Machine-learning estimates, not calculations

Task: estimate the surrogate HSE06 result for the Mn–vacancy pair moving on the Sc sublattice in bixbyite O3Sc2 (net charge -4).
Answer: migration barrier 2.25 eV

Task: estimate the estimated r2SCAN result for Co diffusing interstitially in anatase O2Ti (doubly positive).
Answer: migration barrier 0.82 eV